ML-r2SCAN+rVV10 predicts that P-4m2 AlGaAs2(100) [zincblende (110)] on Fm-3m K2PtCl6(110) (remark: this method failed a lab check) has a work per unit area to separate the interface into two free surfaces of 0.55 J/m^2. ML-PBEsol+U gives monoclinic SrGaO4 [C2/c] a static dielectric constant ε0 of 9.1. ML-r2SCAN+rVV10 gives the 1L GaS/Zr(10-10) interface an unrelaxed W_sep of 6.40 J/m^2. ML-r2SCAN+rVV10 with HSE06 band edges gives a monoclinic Hf2Te(001) contact to hexagonal CdS(10-10) (remark: this method failed a lab check) an n-type Schottky barrier of 0.07 eV. ML-r²SCAN gives monoclinic Ba3ZnCu8GeS10 [Pc] a bulk modulus K of 60 GPa. ML-r²SCAN gives SrCa4P8 [C2/m] a hole effective mass mp* of 0.81 m_e. ML-HSE gives CsMnW2O8 [P-1] an estimated band-gap energy of 3.24 eV. ML-r²SCAN gives tetragonal In2Bi2TeSeS4 [P-4] a shear modulus of 15.3 GPa.